Estimates from a network trained on simulations for possibly hypothetical materials.

With ML-DFT-PBEsol, we obtain for Mo13 Nb3 in Pm3̄m, #221 an electrical resistivity at 300 K of 5.7 uOhm cm.

With ML-DFT-PBEsol, we obtain for Fe2 Ni3 in I4/mmm, #139 an electrical resistivity at 300 K of 2.39 uOhm cm.

Calculations on Ba3 O2 Pb3 Te2 Y12 in Pmmm, #47 with ML-PBEsol with spin–orbit coupling yield an electrical resistivity at 300 K of 90 uOhm cm.

Calculations on Ti2Au3 in R3c with ML-DFT (r2SCAN) yield an electrical resistivity at 300 K of 64 uOhm cm.

Calculations on Ca2 Ru2 Zn1 in Immm, #71 with ML-DFT (r2SCAN) yield an electrical resistivity at 300 K of 14.6 uOhm cm.

Calculations on Ga1 Hf1 Ru1 Sc1 in P4mm, #99 with ML-PBEsol with spin–orbit coupling yield an electrical resistivity at 300 K of 23.8 uOhm cm.

Calculations on Ca2Sb in I4/mmm with ML-DFT (r2SCAN) yield an electrical resistivity at 300 K of 83 uOhm cm.

Calculations on Al10 Ti7 W1 in C2/c, #15 with ML-DFT (r2SCAN) yield an electrical resistivity at 300 K of 62 uOhm cm.

Calculations on C3 Hf2 Ta1 in P3̄m1, #164 with ML-DFT (r2SCAN) yield an electrical resistivity at 300 K of 18.8 uOhm cm.

With ML-DFT (r2SCAN), we obtain for H4 La1 Sc1 in R3m, #160 an electrical resistivity at 300 K of 37.0 uOhm cm.

With ML-DFT (r2SCAN), we obtain for Ge4 Ru9 Sr1 in P3m1, #156 an electrical resistivity at 300 K of 109 uOhm cm.

With ML-DFT (r2SCAN), we obtain for TbMg2Ga4 in Immm an electrical resistivity at 300 K of 22.5 uOhm cm.